{"compound": "Mg5Sn2", "space_group": "Cmcm", "method": "ML-PBEsol + spin-orbit coupling", "phonon-limited resistivity at 300 K [μΩ cm]": 29}
{"compound": "Y₃Mg₃In₃Cu₅Pt₃", "space_group": "#44", "method": "ML-DFT (r2SCAN)", "formation energy [eV per atom]": -0.6}
{"compound": "CuCo₂InS₄", "space_group": "#97", "method": "ML-r2SCAN+rVV10", "estimated band gap [eV]": 0.3}
{"compound": "ZrTa₃GeSb₉O₂₅", "space_group": "#146", "system": "zinc substitutional on germanium", "method": "ML-hybrid DFT (HSE06)", "remark": "further charges may be stable", "transition level above valence band (+1/0) [eV]": 0.4}
{"compound": "CaPtF₆(011̄2) (R3̄)/Ba₂ZnO₃(010) (C2/c), coincidence cell 3", "method": "ML-r2SCAN+rVV10 with HSE06 band edges", "valence offset (film less substrate) [eV]": -3.2}
{"compound": "Ti₂Tl₂Sb₂S₃O₉", "space_group": "#149", "system": "migration of the oxygen vacancy, ion charge: 2, path: the easiest", "method": "ML-r2SCAN+U on a learned potential's paths", "migration barrier [eV]": 0.7}
{"compound": "TiN(001) on ScN(001) (rock salt structure)", "method": "ML-r2SCAN+rVV10 with HSE06 band edges", "electron barrier [eV]": -0.4}
{"compound": "Ca₆Ac₃Al₃Se₃O₂₂", "space_group": "#15", "method": "ML-DFT (r2SCAN)", "electron effective mass [electron masses]": 1.3}
{"compound": "LaZrPt", "space_group": "#21", "method": "ML-DFT (r2SCAN)", "formation energy [eV per atom]": -0.9}
{"compound": "interface of InAs₁₋ₓSbₓ (x = 0.0625) with InₓGa₁₋ₓSb (x = 0.1875) (substrate: InP(001))", "method": "ML-HSE06 + spin-orbit coupling", "remark": "this method failed a lab check", "electron barrier from the first layer into the second [eV]": 0.9}
{"compound": "a-Y₀.₇₁La₀.₂Sr₀.₀₉O₁.₀₅₈N₀.₂₆₅", "method": "ML-DFT (r2SCAN)", "remark": "a learned potential made the glass", "formation energy [eV/atom]": -2.8}
{"compound": "CeTh2Ag6As6", "space_group": "P1", "method": "ML-DFT (r2SCAN)", "estimated band gap [eV]": 0.4}
{"compound": "P63/mmc Cr2AlC(0001) on I41/amd HfSiO4(101)", "method": "ML-r2SCAN+rVV10 with HSE06 band edges", "remark": "this method failed a lab check", "electron barrier [eV]": 2.9}
{"compound": "a-Al₂₈As₃₃Se₃₉", "method": "ML-r2SCAN+rVV10", "remark": "a learned potential made the glass", "formation energy [eV/atom]": -0.5}
{"compound": "a-(In₂O₃)₀.₃₃₃(SnO₂)₀.₆₆₇", "method": "ML-r2SCAN+rVV10", "remark": "a learned potential made the glass", "density [g/cm³]": 6.7}
{"compound": "Zr₃CdB₄", "space_group": "#187", "system": "neutral boron vacancy, B-rich regime", "method": "ML-DFT (r2SCAN)", "formation energy [eV]": 2.9}